Estimates for ideal, clean interfaces

With ML-predicted r2SCAN+rVV10, we obtain for KCuO2(010) with a Cr3C2(001) overlayer (remark: this method failed a lab check: work of separation) a work of interfacial separation of 0.6 J m-2.

With ML-predicted r2SCAN+rVV10, we obtain for Fm-3m TaC(100) on Pm-3m LaZn(100) a work of interfacial separation of 2.12 J m-2.

Calculations on I41/amd WB(112) on Pm-3m NbIr3(100) with ML-predicted r2SCAN+rVV10 yield a work of interfacial separation of 5.21 J m-2.

Calculations on BaHfN2(001) with a CaO(100) overlayer with ML-predicted r2SCAN+rVV10 yield a work of interfacial separation of 0.52 J m-2.

Calculations on Te(10-10) with an InVO4(010) overlayer with ML-predicted r2SCAN+rVV10 yield a work of interfacial separation of 0.47 J m-2.

Calculations on Pb2ZrTiO6(110) [perovskite (100)] with an InGaP2(100) [zincblende (110)] overlayer with ML-predicted r2SCAN+rVV10 yield a work of interfacial separation of 0.79 J m-2.

Calculations on NiSi2(111) with a Ni3Si(110) overlayer with ML-predicted r2SCAN+rVV10 yield a work of interfacial separation of 4.72 J m-2.

With ML-predicted r2SCAN+rVV10, we obtain for Lu(0001) with a TmIn3(111) overlayer a work of interfacial separation of 2.41 J m-2.

With ML-predicted r2SCAN+rVV10, we obtain for SnO2(100) with a Li2Te(111) overlayer a work of interfacial separation of 0.68 J m-2.

With ML-predicted r2SCAN+rVV10, we obtain for BaMg2P2(0001) with a Bi2Ru2O7(111) overlayer (remark: this method failed a lab check: work of separation) a work of interfacial separation of 1.9 J m-2.

With ML-predicted r2SCAN+rVV10, we obtain for I-42m Cu2ZnGeSe4(001) on Pnma NaMgF3(101) a work of interfacial separation of 0.46 J m-2.

Calculations on K2S(110) with a Dy2O3(110) overlayer with ML-predicted r2SCAN+rVV10 yield a work of interfacial separation of 0.98 J m-2.

With ML-predicted r2SCAN+rVV10, we obtain for NiSi2(111) with a CoPt(001) overlayer a work of interfacial separation of 3.87 J m-2.

With ML-predicted r2SCAN+rVV10, we obtain for WC(10-10) with a Zr(0001) overlayer a work of interfacial separation of 5.48 J m-2.

With ML-predicted r2SCAN+rVV10, we obtain for Ti2O(0001) with an ErMg(110) overlayer a work of interfacial separation of 3.15 J m-2.

With ML-predicted r2SCAN+rVV10, we obtain for Bi2O2S(021) with a HfTe2(0001) overlayer (remark: this method failed a lab check: work of separation) a work of interfacial separation of 0.31 J m-2.

Calculations on Pmmn TaNi3(010) on Fm-3m Au(110) with ML-predicted r2SCAN+rVV10 yield a work of interfacial separation of 3.85 J m-2.

With ML-predicted r2SCAN+rVV10, we obtain for Y2BiO2(101) with a CoAl(110) overlayer a work of interfacial separation of 1.6 J m-2.

With ML-predicted r2SCAN+rVV10, we obtain for Fm-3m HfN(100) on Pbcn W2C(010) a work of interfacial separation of 3.54 J m-2.

With ML-predicted r2SCAN+rVV10, we obtain for Pm-3m Cu3Au(110) on Fm-3m ZrO2(110) (remark: this method failed a lab check: work of separation) a work of interfacial separation of 1.87 J m-2.

Calculations on CsH(100) with a Ba2PbO4(001) overlayer with ML-predicted r2SCAN+rVV10 yield a work of interfacial separation of 0.77 J m-2.

With ML-predicted r2SCAN+rVV10, we obtain for Tl2PtCl6(111) with a cubic C(111) overlayer a work of interfacial separation of 0.3 J m-2.

Calculations on YBO3(100) with a ZrB2(11-20) overlayer with ML-predicted r2SCAN+rVV10 (remark: this method failed a lab check: work of separation) yield a work of interfacial separation of 1.84 J m-2.

Calculations on Th2N2Te(101) with a ZrC(100) overlayer with ML-predicted r2SCAN+rVV10 (remark: this method failed a lab check: work of separation) yield a work of interfacial separation of 1.02 J m-2.

Calculations on SnTe(100) with a LaS(100) overlayer with ML-predicted r2SCAN+rVV10 (remark: this method failed a lab check: work of separation) yield a work of interfacial separation of 1.02 J m-2.

Calculations on CoPt(001) with a CaTi2O4(001) overlayer with ML-predicted r2SCAN+rVV10 yield a work of interfacial separation of 2.79 J m-2.

With ML-predicted r2SCAN+rVV10, we obtain for Pm-3m YbHg(110) on P63/mmc Ti2InN(10-10) a work of interfacial separation of 1.63 J m-2.

With ML-predicted r2SCAN+rVV10, we obtain for BeO(11-20) with a CaTe(100) overlayer a work of interfacial separation of 0.39 J m-2.

With ML-predicted r2SCAN+rVV10, we obtain for R-3m HgIn(01-12) on F-43m CuCl(100) (remark: this method failed a lab check: work of separation) a work of interfacial separation of 0.82 J m-2.

Calculations on the Tl(0001)/Cu2O(111) interface with ML-predicted r2SCAN+rVV10 (remark: this method failed a lab check: a work of adhesion's change between two substrates) yield a work of separation (WoS) of 1.22 J m-2.

With ML-predicted r2SCAN+rVV10, we obtain for I41/a CaZnF4(001) on P-3m1 CaI2(0001) a work of interfacial separation of 0.27 J m-2.

With ML-predicted r2SCAN+rVV10, we obtain for Cs2ZrCl6(111) with a Rh(111) overlayer (remark: this method failed a lab check: work of separation) a work of interfacial separation of 0.5 J m-2.